Estimates for ideal, clean interfaces

| Formula | Method | Remark | Interface separation energy [J m⁻²] |
|---|---|---|---|
| P63/mmc TaS2(0001) on Im-3m Cs(111) | surrogate r2SCAN+rVV10 | - | 1.33 |
| full-Heusler Co<sub>2</sub>FeAl(110)/tetragonal TaRu(111) | surrogate r2SCAN+rVV10 | - | 4.41 |
| P63/mmc Ti3SiC2(10-12) on Fm-3m TaN(100) | surrogate r2SCAN+rVV10 | - | 3.22 |
| tetragonal Ti<sub>5</sub>Si<sub>4</sub>(101)/body-centered cubic V(100) | surrogate r2SCAN+rVV10 | - | 4.71 |
| cubic LuRh<sub>2</sub>(110)/H-phase Ti<sub>2</sub>AlN(0001) | surrogate r2SCAN+rVV10 | - | 4.91 |
| D019 Ti<sub>3</sub>Al(0001)/cubic SrPd<sub>2</sub>(111) | surrogate r2SCAN+rVV10 | - | 2.62 |
| I4/mmm In(101) on Pna21 BiInO3(010) | surrogate r2SCAN+rVV10 | this method failed a lab check: work of separation | 0.91 |
| cubic BP(100)/trigonal SnSe<sub>2</sub>(0001) | surrogate r2SCAN+rVV10 | - | 1.49 |
| orthorhombic BaPd(010)/CsCl-type TiTc(110) | surrogate r2SCAN+rVV10 | - | 1.74 |
| D03 LaMg<sub>3</sub>(100)/orthorhombic CaTiO<sub>3</sub>(100) | surrogate r2SCAN+rVV10 | this method failed a lab check: work of separation | 1.63 |
| Pm-3m TbHg(111) on R-3m RbLaO2(10-14) | surrogate r2SCAN+rVV10 | this method failed a lab check: work of separation | 0.98 |
| orthorhombic perovskite YScO<sub>3</sub>(100)/tetragonal ZnGeAs<sub>2</sub>(110) | surrogate r2SCAN+rVV10 | - | 1.15 |
| orthorhombic Bi<sub>2</sub>TeO<sub>6</sub>(010)/B1 KF(100) | surrogate r2SCAN+rVV10 | - | 0.75 |
| TiAl3-type NbGa<sub>3</sub>(001)/hexagonal Si<sub>3</sub>N<sub>4</sub>(10-10) | surrogate r2SCAN+rVV10 | this method failed a lab check: work of separation | 2.18 |
| cubic ScPt(110)/hexagonal NbAu<sub>2</sub>(10-11) | surrogate r2SCAN+rVV10 | - | 3.08 |
| hexagonal Ti(10-11)/cubic CaF<sub>2</sub>(111) | surrogate r2SCAN+rVV10 | this method failed a lab check: work of separation | 0.94 |
| rhombohedral Ni<sub>3</sub>C(01-12)/FeSi-type PdGa(110) | surrogate r2SCAN+rVV10 | - | 3.83 |
| hexagonal NiSb(10-11)/tetragonal ZrSiS(001) | surrogate r2SCAN+rVV10 | - | 1.21 |
| orthorhombic Ru<sub>5</sub>Si<sub>3</sub>(100)/tetragonal Co<sub>2</sub>B(211) | surrogate r2SCAN+rVV10 | - | 4.82 |
| tetragonal LaOCl(001)/Nowotny–Juza LiZnP(110) | surrogate r2SCAN+rVV10 | - | 0.29 |
| cubic BeSe(110)/tetragonal MgH<sub>2</sub>(110) | surrogate r2SCAN+rVV10 | - | 1.03 |
| hexagonal close-packed Os(0001)/cubic Nb<sub>3</sub>Pt(100) | surrogate r2SCAN+rVV10 | - | 5.47 |
| cubic LuRh<sub>2</sub>(110)/rhombohedral Ti<sub>5</sub>Al<sub>2</sub>C<sub>3</sub>(0001) | surrogate r2SCAN+rVV10 | - | 4.58 |
| rhombohedral KErS<sub>2</sub>(0001)/cubic Ge(111) | surrogate r2SCAN+rVV10 | - | 0.38 |
| hexagonal V<sub>2</sub>AlC(0001)/hexagonal K<sub>3</sub>Sb(0001) | surrogate r2SCAN+rVV10 | this method failed a lab check: work of separation | 0.82 |
| tetragonal NiF<sub>2</sub>(101)/rhombohedral La<sub>4</sub>Ti<sub>3</sub>O<sub>12</sub>(01-12) | surrogate r2SCAN+rVV10 | - | 1.46 |
| orthorhombic Te<sub>2</sub>SO<sub>7</sub>(010)/tetragonal LaOBr(001) | surrogate r2SCAN+rVV10 | - | 0.19 |
| oP<sub>10</sub>-CrB<sub>4</sub>(101)/A15 Nb<sub>3</sub>Te(100) | surrogate r2SCAN+rVV10 | - | 4.29 |
| R-3m Ti5Al2C3(0001) on Cmcm TlI(010) | surrogate r2SCAN+rVV10 | this method failed a lab check: work of separation | 1.34 |
| hexagonal AlB<sub>2</sub>(0001)/face-centered cubic Ag(111) | surrogate r2SCAN+rVV10 | - | 2.3 |
| P4/mmm BaNb4O6(100) on P42/mnm GeO2(100) | surrogate r2SCAN+rVV10 | this method failed a lab check: work of separation | 2.15 |
| rhombohedral Ni<sub>3</sub>S<sub>2</sub>(10-11)/cubic MgAg(100) | surrogate r2SCAN+rVV10 | - | 1.76 |